compound	space group	case	method	remark	result
Hf3P2	Pnma, no. 62	-	ML-DFT-r2SCAN	-	shear modulus μ 86 GPa
Ti8Zn12Co3Ir	P42/n	(130) surface	ML-DFT-r2SCAN	-	surface formation energy 1.82 J m-2
Ba2O8Pt3	R-3m, no. 166	O-site vacancy (V(O))	ML-DD-RSH-CAM	further charges may be stable	(0/-1) acceptor level above the valence band 1.84 eV
MgSeO4 (magnesium selenate)	P2/c, no. 13	-	ML-DFT-r2SCAN	-	static εr 10.1
amorphous As7Ge20S73	-	-	ML-DFT-HSE06	a learned potential made the glass	predicted bandgap without tail states 3.14 eV
amorphous As8S92	-	-	ML-r²SCAN+rVV10	a learned potential made the glass	formation energy 0.04 eV per atom
amorphous Zr0.48Ti0.26Bi0.26O1.87	-	-	ML-DFT-r2SCAN	a learned potential made the glass	dielectric constant κ (static) 26.0
FeCrSbO6	P312	-	ML-PBEsol+U	-	static εr 28.7